The (0001) face of AlCu12O26 (R-3) was studied in ML-r²SCAN, where its workfunction equals 6.71 eV.

Within ML-GGA-PBEsol, the (211) surface of HfIn2 (I4/mmm) is found to have a workfunction of 4.15 eV.

Within ML-r²SCAN, the (115) face of Al4CaSi5 (P4/mmm) is found to have a workfunction of 3.97 eV.

The (20-21) face of Ta4CN3H3 (P-6m2) was studied in ML-r²SCAN, where its workfunction equals 4.20 eV.

Within ML-r²SCAN, the (11-20) face of Ca3AlO6 (R-3) is found to have a workfunction of 4.46 eV.

The (0001) face of FeCo3S8 (R-3) was studied in ML-r²SCAN, where its workfunction equals 5.23 eV.

The (100) surface of Ti5AlSn2 (I4/mcm) was studied in ML-r²SCAN, where its workfunction equals 4.14 eV.

Within ML-r²SCAN, the (110) face of Pt2LaSr2 (P4/mbm) is found to have a workfunction of 2.55 eV.

The (041) face of Sn2VMg (Cmcm) was studied in ML-r²SCAN, where its workfunction equals 4.07 eV.

Within ML-r²SCAN, the (100) face of TcW3As8 (C2/m) is found to have a workfunction of 5.00 eV.

Within ML-r²SCAN, the (10-1) face of ZnCa2Si (P2_1/m) is found to have a workfunction of 2.63 eV.

The (001) surface of CsIn2Bi3 (P-421m) was studied in ML-r²SCAN+rVV10, where its workfunction equals 1.70 eV.

The (131) face of SnZn2Zr2La2Ge6 (Cmcm) was studied in ML-r²SCAN, where its workfunction equals 3.94 eV.

Within ML-r²SCAN, the (021) surface of Ir3Pd (Pmma) is found to have a workfunction of 5.33 eV.

Within ML-r²SCAN+rVV10, the (001) surface of MnSnS3 (P21/m) is found to have a workfunction of 5.56 eV.

Within ML-r²SCAN, the (231) face of Au4Nb (I4/m) is found to have a workfunction of 4.88 eV.